Estimated by a model fitted to DFT

ScRh3(111) [Pm-3m] covered by ThTe(111) [Pm-3m] by ML-predicted r2SCAN+rVV10 → interfacial work of separation 3.85 J/m²
I-42m V3S(110) on P63/m PrBr3(11-20) by ML-predicted r2SCAN+rVV10 (remark: this method failed a lab check: work of separation) → interfacial work of separation 0.75 J/m²
AlInN2(010) [Pmc21] [wurtzite (10-10)] covered by PdSi(111) [Pnma] by ML-predicted r2SCAN+rVV10 (remark: this method failed a lab check: work of separation) → interfacial work of separation 2.62 J/m²
AlN(0001)A [P63mc] covered by TiSi(001) [Pnma] by ML-predicted r2SCAN+rVV10 (remark: this method failed a lab check: work of separation) → interfacial work of separation 2.71 J/m²
Cd(0001) on TiO2(100) (rutile structure) by ML-predicted r2SCAN+rVV10 (remark: this method failed a lab check: a work of adhesion's change between two substrates) → interfacial work of separation 0.5 J/m²
Mg4Nb2O9(0001) [P-3c1] covered by Pt2B(10-10) [P63/mmc] by ML-predicted r2SCAN+rVV10 (remark: this method failed a lab check: work of separation) → interfacial work of separation 0.89 J/m²
TiGa3(001) [I4/mmm] covered by YGe(001) [Cmcm] by ML-predicted r2SCAN+rVV10 → interfacial work of separation 2.09 J/m²
LiCl(100) [Fm-3m] covered by In(110) [I4/mmm] by ML-predicted r2SCAN+rVV10 (remark: this method failed a lab check: work of separation) → interfacial work of separation 0.27 J/m²
CaTiO3(100) [Pnma] covered by CoSi2(110) [Fm-3m] by ML-predicted r2SCAN+rVV10 (remark: this method failed a lab check: work of separation) → interfacial work of separation 1.86 J/m²
Sr3Ti2O7(001) [I4/mmm] covered by LuS(100) [Fm-3m] by ML-predicted r2SCAN+rVV10 (remark: this method failed a lab check: work of separation) → interfacial work of separation 2.07 J/m²
I4/mmm In(101) on Cmmm Ta5B6(010) by ML-predicted r2SCAN+rVV10 → interfacial work of separation 2.37 J/m²
Ti6Ge5(010) [Ibam] covered by MnIr(112) [P4/mmm] by ML-predicted r2SCAN+rVV10 → interfacial work of separation 4.21 J/m²
Sb(0001) bonded to corundum-structured Ga2O3(11−20) by ML-predicted r2SCAN+rVV10 (remark: this method failed a lab check: a work of adhesion's change between two substrates) → interfacial work of separation 0.45 J/m²
Ti2Se(100) [Pnnm] covered by Pt2Te3(0001) [R-3m] by ML-predicted r2SCAN+rVV10 → interfacial work of separation 1.63 J/m²
I4/mmm TaNi2(112) on Pm-3m Sr3BiN(110) by ML-predicted r2SCAN+rVV10 (remark: this method failed a lab check: work of separation) → interfacial work of separation 2.88 J/m²
MoSe2(0001) [P63/mmc] covered by HfB2(10-11) [P6/mmm] by ML-predicted r2SCAN+rVV10 (remark: this method failed a lab check: work of separation) → interfacial work of separation 0.79 J/m²
Sr3BiN(110) [Pm-3m] covered by SnTe(110) [Fm-3m] by ML-predicted r2SCAN+rVV10 → interfacial work of separation 0.71 J/m²
InP(110) [F-43m] covered by Ba2ZnN2(110) [I4/mmm] by ML-predicted r2SCAN+rVV10 → interfacial work of separation 0.9 J/m²
ZrS3(001) [P21/m] covered by V2GaC(10-10) [P63/mmc] by ML-predicted r2SCAN+rVV10 (remark: this method failed a lab check: work of separation) → interfacial work of separation 0.82 J/m²
Pnma IrSi(011) on Fm-3m SrO(100) by ML-predicted r2SCAN+rVV10 (remark: this method failed a lab check: work of separation) → interfacial work of separation 1.76 J/m²
Fm-3m YB12(110) on P-6m2 WN(0001) by ML-predicted r2SCAN+rVV10 → interfacial work of separation 5.59 J/m²
Rb2Te(111) [Fm-3m] covered by AlTi4N3(0001) [P63/mmc] by ML-predicted r2SCAN+rVV10 (remark: this method failed a lab check: work of separation) → interfacial work of separation 0.94 J/m²
RhTe(10-10) [P63/mmc] covered by YSi2(001) [I41/amd] by ML-predicted r2SCAN+rVV10 → interfacial work of separation 1.75 J/m²
Pm-3m ScAl3(111) on Pm-3m RuAl(111) by ML-predicted r2SCAN+rVV10 → interfacial work of separation 4.62 J/m²